Output of a DFT surrogate for real and hypothetical materials:

When the (100) surface of BePt4S5 (space group P42/m) (from the bulk band edges) is calculated with ML-HSE06, the ionization potential is 6.0 eV.

When a Fddd TiSi2(111)/Aem2 Bi2TeO5(100) stack is calculated with ML-r2SCAN+rVV10 (remark: this method failed a lab check), the work of separation is 0.8 J/m².

When the orthorhombic TlPd2TiO5(0 0 1) surface (space group Imma, orthorhombic) is calculated with ML-r2SCAN, the work function is 4.7 eV.

We ran ML-RPBE on the monoclinic Ni5Pd4(3 1 1) surface (space group C2/m, monoclinic) and found that its adsorption energy of H by RPBE is -0.3 eV.

We ran ML-HSE06 on a learned potential's paths on silicon vacancy (v_Si) diffusion in orthorhombic CdAl2SiN4 (space group Pmn2_1, orthorhombic) (ion charge: 3, path: the easiest) and found that its migration barrier is 3.1 eV.

When triclinic BeGaTeF3 (space group P-1, triclinic) is calculated with ML-r2SCAN, the static dielectric constant is 8.

We ran ML-r2SCAN with HSE06's shift on amorphous Al0.88W0.12Ox (remark: a learned potential made the glass; this method failed a lab check) and found that its predicted Tauc gap is 4.4 eV.

We ran ML-r2SCAN+rVV10 with HSE06 band edges on the interface between Ni(111) and ZnTiO3(0001) and found that its electron barrier is 2.1 eV.

When tetragonal RbMn2VCr4Te12 (space group I4mm, tetragonal) is calculated with ML-r2SCAN, the plasma frequency is 1.9 eV.

We ran ML-r2SCAN on orthorhombic Ba2Sr3Pd (space group Immm, orthorhombic) and found that its plasma frequency is 1.9 eV.

When C2Be2Ga (space group P4/mbm) is calculated with ML-r2SCAN, the predicted band gap is 0.0 eV.

When the triclinic Th2Cu4Ag3P3O15(1 1 -2) surface (space group P-1, triclinic) (from the bulk band edges) is calculated with ML-r2SCAN+U, the ionization potential is 5.3 eV.

We ran ML-r2SCAN+rVV10 on orthorhombic BaSrRhP (space group Amm2, orthorhombic) and found that its plasma frequency is 0.7 eV.

We ran ML-r2SCAN on the monoclinic Sr2DyMoO6(1 0 0) surface (space group P2_1/c, monoclinic) (remark: 4f levels left out) and found that its ionization potential is 3.5 eV.

We ran ML-r2SCAN and r2SCAN+rVV10 on tetragonal NaTlCl4 (space group I4_1/a, tetragonal) and found that its electronic permittivity is 3.3.

We ran ML-r2SCAN+rVV10 on tetragonal CsHoTe2 (space group I4/mmm, tetragonal) and found that its mean electron effective mass is 0.4 electron masses.

When cubic Ba2PtHfO6 (space group Fm-3m, cubic) is calculated with ML-r2SCAN+rVV10, the mean electron effective mass is 0.4 electron masses.

We ran ML-r2SCAN on CaMgAlCN (space group P3m1) and found that its shear modulus is 99 GPa.

We ran ML-r2SCAN on buetschliite (K2Ca(CO3)2) and found that its electronic permittivity is 2.5.

When amorphous Si0.51Sr0.25Y0.24Ox is calculated with an ML model of a learned potential, the density is 3.6 g/cm³.

We ran ML-r2SCAN with HSE06's shift on amorphous Hf0.87Si0.08Al0.05Ox (remark: a learned potential made the glass; this method failed a lab check) and found that its predicted Tauc gap is 5.6 eV.

We ran ML-r2SCAN+rVV10 with HSE06 band edges on the interface between AgMg(110) and Li2O(111) and found that its electron barrier is 4.7 eV.

When tetragonal Y2AuZn3Ga4 (space group P-4m2, tetragonal) is calculated with ML-r2SCAN, the shear modulus is 41 GPa.

When amorphous silicon scandium oxynitride (Si0.94Sc0.06O1.29N0.453) is calculated with an ML model of a learned potential, the density is 2.5 g/cm³.